Task: estimate the ML-r²SCAN result for Sr₂Sc₉ZnBiPt₂₁ in I4/mmm.
Answer: unscreened plasma energy of free electrons 3.04 eV